Estimated by a model fitted to DFT

Task: estimate the ML-estimated r2SCAN+rVV10 result for HfGe$_{2}$(021) on top of TaIr$_{3}$(110).
Answer: work of separation per unit area 4.09 J m-2

Q: What does ML-estimated r2SCAN+rVV10 give for HfSi(111) (FeB type) with a Cd(0001) overlayer (remark: this method has passed no lab check, and failed one on pairs that react)?
A: The interface separation energy is 1.62 J m-2.

Q: What does ML-estimated r2SCAN+rVV10 give for TiSi$_{2}$(111) (C49 structure) with a Mo(110) overlayer (remark: this method has passed no lab check, and failed one on pairs that react)?
A: The interface separation energy is 4.24 J m-2.

Task: estimate the ML-estimated r2SCAN+rVV10 result for HfB$_{12}$(111) on top of BeO(10$\bar{1}$0) (remark: this method failed a lab check: work of separation).
Answer: work of separation per unit area 1.94 J m-2

Task: estimate the ML-estimated r2SCAN+rVV10 result for TiB(001) on top of BiCuS$_{2}$(001) (remark: this method failed a lab check: work of separation).
Answer: work of separation per unit area 3.28 J m-2

Task: estimate the ML-estimated r2SCAN+rVV10 result for BaNb$_{4}$O$_{6}$(001) on top of NiS(11$\bar{2}$0).
Answer: work of separation per unit area 1.42 J m-2

Q: What does ML-estimated r2SCAN+rVV10 give for KLaO$_{2}$(0001) on top of Ba$_{3}$P$_{4}$(010)?
A: The work of separation per unit area is 0.55 J m-2.

Q: What does ML-estimated r2SCAN+rVV10 give for R-3c Ti2O3(01-12) on P21 HfZrO4(10-2) [ferroelectric hafnia (210)] (remark: this method failed a lab check: work of separation)?
A: The work of separation per unit area is 2.22 J m-2.

Task: estimate the ML-estimated r2SCAN+rVV10 result for TiN(100) on top of Cs(100).
Answer: work of separation per unit area 0.35 J m-2

Task: estimate the ML-estimated r2SCAN+rVV10 result for Li$_{2}$ZrF$_{6}$(20$\bar{2}$1) on top of KI(100).
Answer: work of separation per unit area 0.17 J m-2

Q: What does ML-estimated r2SCAN+rVV10 give for IrO$_{2}$(100) on top of Pt(110)?
A: The work of separation per unit area is 2.54 J m-2.

Task: estimate the ML-estimated r2SCAN+rVV10 result for Pnma HfSi(210) on Fm-3m RbCl(100) (remark: this method failed a lab check: work of separation).
Answer: work of separation per unit area 0.38 J m-2

Q: What does ML-estimated r2SCAN+rVV10 give for Zn(0001) on top of LaCuO$_{3}$(10$\bar{1}$4)?
A: The work of separation per unit area is 1.94 J m-2.

Task: estimate the ML-estimated r2SCAN+rVV10 result for Lu$_{2}$Ti$_{2}$O$_{7}$(100) on top of ferroelectric orthorhombic HfO$_{2}$(100).
Answer: work of separation per unit area 2.35 J m-2

Task: estimate the ML-estimated r2SCAN+rVV10 result for P63/mmc MnBi(10-10) on P63/mcm Ti5Si3(10-10).
Answer: work of separation per unit area 2.36 J m-2

Task: estimate the ML-estimated r2SCAN+rVV10 result for LaCuO$_{3}$(11$\bar{2}$0) on top of rhombohedral GeTe(11$\bar{2}$0) (remark: this method failed a lab check: work of separation).
Answer: work of separation per unit area 1.31 J m-2